Properties predicted by machine learning for possibly hypothetical materials (not simulated directly)

Formula	Symmetry	Case	Functional	Remark	Result
Sr$_5$Mg$_6$CrCuS$_{13}$	Cmcm	-	ML-DFT (r2SCAN)	-	predicted bandgap 0.45 eV
CaRu$_2$O$_5$	C2/c	at 300 K	ML-DFT (r2SCAN)	-	isotopically pure lattice thermal conductivity 8.4 W m-1 K-1
Hf$_4$CrB$_3$P$_2$	P$\bar{3}$m1	-	ML-DFT (r2SCAN)	-	E$_{form}$ -0.98 eV per atom
gold (Au)	-	isolated Mo solute atom	ML-DFT (r2SCAN)	-	enthalpy of dissolution of the solute from its elemental form 1.35 eV
Ta$_2$In$_6$SiO$_{16}$	Pmn2$_1$	-	ML-r2SCAN and PBEsol	-	static dielectric constant ε$_0$ 21.2
AcHfSbO$_6$	P$\bar{3}$1c	-	ML-PBE0	-	static dielectric constant ε$_0$ 14.7
In$_{0.8125}$Al$_{0.125}$Ga$_{0.0625}$As/In$_{0.5625}$Al$_{0.1875}$Ga$_{0.25}$As interface grown on In$_{0.875}$Al$_{0.125}$As(001)	-	-	ML-HSE06 + spin-orbit coupling	this method failed a lab check	CBO (second layer − the first layer) 0.11 eV
a-Al$_{0.8}$Sm$_{0.2}$O$_{1.5}$/1L MoTe$_2$ interface	-	-	ML-r2SCAN with hybrid band edges	a learned potential made the glass; this method failed a lab check; 4f levels left out	CBO (insulator − the semiconductor) 1.88 eV
LaHgZn$_2$Si	Imm2	-	ML-DFT (r2SCAN)	-	free-carrier plasma frequency 4.24 eV
SnCd$_2$Zn$_3$	Cmmm	-	ML-DFT (r2SCAN)	-	predicted bandgap 0.00 eV
ScMn9Cr9P7	Pbam	-	ML-r2SCAN+rVV10	-	predicted bandgap 0.00 eV
Sr3Sc2O6	Pma2	-	ML-r2SCAN+rVV10	-	CBM effective mass 0.97 mₑ